# Learned estimates of DFT results for possibly hypothetical materials (not first-principles results)

* hexagonal Ta-Ni compound TaNi$_{3}$ (10$\bar{1}$2) surface [P$\bar{6}$m2, No. 187]: ML-r²SCAN specific surface energy 2.55 J/m2
* monoclinic lanthanum molybdenum oxide (La$_{2}$Mo$_{3}$O$_{12}$) [C2/c, No. 15], (010)-oriented surface: ML-r²SCAN specific surface energy 0.45 J/m2
* La5AcN6 [C2/m], (110) surface: ML-r²SCAN specific surface energy 0.90 J/m2
* orthorhombic calcium beryllium chromium sulfide (Ca$_{6}$BeCrS$_{9}$) [C222$_{1}$, No. 20], (101)-oriented surface: ML-r²SCAN+rVV10 specific surface energy 0.70 J/m2
* monoclinic barium palladium arsenide (Ba$_{2}$PdAs$_{2}$) [C2/m, No. 12], (20$\bar{1}$)-oriented surface: ML-r²SCAN+rVV10 specific surface energy 0.60 J/m2
* Cs5InSe4 [Pmmn], (201) surface: ML-r²SCAN+rVV10 specific surface energy 0.26 J/m2
* orthorhombic scandium boride (ScB) [Pnma, No. 62], (111)-oriented surface: ML-r²SCAN specific surface energy 1.81 J/m2
* hexagonal niobium platinum silicide (Nb$_{2}$Pt$_{3}$Si) [P6$_{3}$/mmc, No. 194], (20$\bar{2}$1)-oriented surface: ML-r²SCAN specific surface energy 2.22 J/m2